Machine-learning estimates, not calculations

α-quartz SiO2 [P3221], Al_Si substitutional defect immediately neighbouring Cu occupying one Si site / ML-predicted HSE06 / binding energy for Al_Si(0) + Cu_Si(0) → Al_Si–Cu_Si(0) 1.1 eV
sphalerite ZnTe, aluminum atom occupying a zinc site paired with a Co_i interstitial / surrogate HSE06 / complex binding energy, Al_Zn(+1) + Co_i(-1) → Al_Zn–Co_i(0) 0.53 eV